ML estimates for materials that may not exist (not simulated directly):

When the β-Al$_{x}$In$_{1-x}$GaO$_{3}$ (x = 0.75)/β-(Al$_{x}$In$_{1-x}$)$_{2}$O$_{3}$ (x = 0.75) interface, pseudomorphic on β-Al$_{0.5}$In$_{0.5}$GaO$_{3}$(001) is calculated with an ML model of a dielectric-dependent hybrid+SOC (remark: this method failed a lab check), the E$_{c}$(second layer) - E$_{c}$(first layer) is 0.39 eV. We ran ML-r2SCAN on Rh$_{2}$ZnNa$_{2}$O$_{6}$ in C2/m (remark: without LO-TO splitting) and found that its maximum zone-center phonon frequency (no LO-TO splitting) is 578 1/cm. When Vac$_{Ti}$ (q = 0) in Ti$_{3}$S in Pm$\bar{3}$n (under titanium-rich conditions) is calculated with ML-r2SCAN, the energy of formation is 1.57 eV. We ran ML-r²SCAN+rVV10 on amorphous Ga5Ge4Te91 (remark: a learned potential made the glass) and found that its tensile modulus is 19.5 GPa. When the (101) surface plane of NaSiAsTe in Pca2$_{1}$ (from the bulk band edges) is calculated with ML-r2SCAN, the E$_{vac}$ − E$_{VBM}$ is 4.56 eV. We ran ML-r2SCAN on Fe-P-W glass (19 at.% P and 3 at.% W, balance Fe) (remark: a learned potential made the glass) and found that its energy of formation ΔE$_{f}$ is -0.07 eV per atom. We ran ML-r²SCAN+rVV10 on Bi$_{5}$AgS$_{8}$ in R3m and found that its hole effective mass m$_{h}$* is 1.30 m_e. We ran ML-r²SCAN+rVV10 on amorphous Te-S-Ti (44 at.% S and 11 at.% Ti, balance Te) (remark: a learned potential made the glass) and found that its density is 4.30 g/cm³. We ran ML-r2SCAN on Zn$_{2}$Au$_{2}$Sr in P4/nmm and found that its modulus of elasticity in shear is 16.1 GPa. We ran ML-HSE06 on N on O's site in SnGe(PO4)2 in C2/m (remark: further charges may be stable) and found that its transition level ε(+/0) measured from the VBM is 0.52 eV. We ran ML-r2SCAN on NdSbSiO$_{6}$ in P312 and found that its static k value is 12.9. We ran ML-r²SCAN with HSE06 band edges on MgLa on SiGe(001) (remark: this method failed a lab check) and found that its Schottky barrier height for electrons is 0.34 eV.